{"formula": "Nb₂Sr₆O₁₁", "sg": "P1", "xc": "ML-HSE06", "estimated minimum direct band gap with spin-orbit coupling [eV]": 5.04}
{"formula": "CuSi", "sg": "C2/m", "xc": "ML-r2SCAN", "square root of the mean-square Fermi velocity [×10⁵ m/s]": 9.0}